Machine-learning estimates, not calculations

[estimated r²SCAN+rVV10] fluorite-type PtIn2(111)/cubic ZrN(100) junction: separation work = 1.45 J/m²
[estimated r²SCAN+rVV10] hexagonal Dy(10-10)/cubic BaSnO3(110) junction (remark: this method failed a lab check: work of separation): separation work = 3.53 J/m²
[estimated r²SCAN+rVV10] P63/mcm Nb5N6(10-12) on R-3m RbSmSe2(10-11) (remark: this method failed a lab check: work of separation): separation work = 0.91 J/m²
[estimated r²SCAN+rVV10] I4/mmm Ba4Sb2O(001) on C2/c BiVO4(010): separation work = 1.03 J/m²
[estimated r²SCAN+rVV10] Pd-terminated PdCoO2(0001) (delafossite type) covered by Mg(0001) (remark: this method has passed no lab check, and failed one on pairs that react): ideal work of separation (W_sep) = 3.84 J/m²
[estimated r²SCAN+rVV10] R-3m PdCoO2(0001) on Fd-3m YNi2(111): separation work = 5.01 J/m²
[estimated r²SCAN+rVV10] Co(0001) on Ta2O5(111) (B-type pentoxide structure) (remark: this method failed a lab check: a work of adhesion's change between two substrates): ideal work of separation (W_sep) = 1.23 J/m²
[estimated r²SCAN+rVV10] hexagonal Ta3AlC2(0001)/hexagonal HfB2(10-11) junction: separation work = 4.69 J/m²
[estimated r²SCAN+rVV10] β′-NbRu(111)/tetragonal Dy2O2Te(102) junction (remark: this method failed a lab check: work of separation): separation work = 2.15 J/m²
[estimated r²SCAN+rVV10] tetragonal Hf3Te2(001)/hexagonal Zn(0001) junction: separation work = 0.51 J/m²
[estimated r²SCAN+rVV10] fcc Cu(100)/monoclinic HfZrO4(10-2) [ferroelectric hafnia (210)] junction (remark: this method failed a lab check: work of separation): separation work = 1.21 J/m²
[estimated r²SCAN+rVV10] P21/m TaSe3(001) on Pnna GeAsSe(001) (remark: this method failed a lab check: work of separation): separation work = 0.25 J/m²
[estimated r²SCAN+rVV10] cubic AuZn(110)/tetragonal Ti4O5(100) junction: separation work = 2.06 J/m²
[estimated r²SCAN+rVV10] Pm-3m TmAu(100) on Fm-3m CaO(100) (remark: this method failed a lab check: work of separation): separation work = 1.55 J/m²
[estimated r²SCAN+rVV10] cubic Fe3O4(100)/trigonal CaMg2N2(0001) junction (remark: this method failed a lab check: work of separation): separation work = 1.88 J/m²
[estimated r²SCAN+rVV10] hexagonal WB2(0001)/rhombohedral Ga2O3(0001) junction (remark: this method failed a lab check: work of separation): separation work = 2.93 J/m²
[estimated r²SCAN+rVV10] tetragonal TiAlN2(001) [rock salt (100)]/cubic TiPtSn(100) junction (remark: this method failed a lab check: work of separation): separation work = 1.91 J/m²
[estimated r²SCAN+rVV10] orthorhombic Pd7Se4(100)/monoclinic TaSe3(001) junction: separation work = 1.18 J/m²
[estimated r²SCAN+rVV10] Pm-3m HfIr3(100) on Fm-3m NaCl(100) (remark: this method failed a lab check: work of separation): separation work = 0.99 J/m²
[estimated r²SCAN+rVV10] Cmcm YSi(111) on I4/mmm Pt2Si(101): separation work = 2.92 J/m²
[estimated r²SCAN+rVV10] fcc Cu(111)/trigonal CaMg2Sb2(10-11) junction (remark: this method failed a lab check: work of separation): separation work = 1.35 J/m²
[estimated r²SCAN+rVV10] orthorhombic SrH2(001)/tetragonal SrS2(100) junction: separation work = 1.07 J/m²
[estimated r²SCAN+rVV10] monoclinic HfTe3(001)/L21 Co2MnAl(100) junction: separation work = 1.81 J/m²
[estimated r²SCAN+rVV10] trigonal Se(10-10)/orthorhombic CsO(010) junction: separation work = 0.47 J/m²
[estimated r²SCAN+rVV10] cubic ScAs(100)/trigonal AgScSe2(10-12) junction (remark: this method failed a lab check: work of separation): separation work = 1.03 J/m²
[estimated r²SCAN+rVV10] C15 ZrW2(110)/tetragonal CuGaSe2(110) junction (remark: this method failed a lab check: work of separation): separation work = 3.08 J/m²
[estimated r²SCAN+rVV10] body-centered tetragonal In(101)/tetragonal ZrS(001) junction: separation work = 0.66 J/m²
[estimated r²SCAN+rVV10] I4/mcm Hf2Si(001) on Pm-3m MgAg(100): separation work = 3.01 J/m²
[estimated r²SCAN+rVV10] hexagonal LaGa2(0001)/B2 TbMg(100) junction: separation work = 2.38 J/m²
[estimated r²SCAN+rVV10] rock-salt GdSb(100)/cubic KCl(100) junction (remark: this method failed a lab check: work of separation): separation work = 0.71 J/m²
[estimated r²SCAN+rVV10] Fm-3m Au(111) on Immm CsS(010) (remark: this method failed a lab check: work of separation): separation work = 0.66 J/m²
[estimated r²SCAN+rVV10] fcc Ni(110)/wurtz-stannite Cu2MgSiS4(010) junction (remark: this method failed a lab check: work of separation): separation work = 1.72 J/m²